# Values estimated by a neural network for possibly hypothetical materials

Calculations on amorphous HfO2–WO3 (70 mol% HfO2, 30 mol% WO3) with ML-r2SCAN+rVV10 (remark: a learned potential made the glass) yield a formation energy of -3.16 eV/atom. With ML-r2SCAN+rVV10, we obtain for amorphous SnO2–La2O3–In2O3 (85.7 mol% SnO2, 8 mol% La2O3, 6.3 mol% In2O3) (remark: a learned potential made the glass) a formation energy of -2.01 eV/atom.